A fitted model's guesses for possibly hypothetical materials:

Task: estimate the ML-r2SCAN result for ScMn$_{3}$Ga$_{2}$ (space group P$\bar{3}$m1).
Answer: negative ratio of transverse to axial strain 0.258

Task: estimate the ML-r²SCAN+rVV10 result for Sr3Te2S (space group Immm) (at 300 K).
Answer: c-axis lattice thermal conductivity 4.1 W/(m·K)